Formula  Functional  Remark  Estimated Eg (without band tails) [eV]
amorphous Ge46Se42S12  ML-r2SCAN+D3  a learned potential made the glass  1.6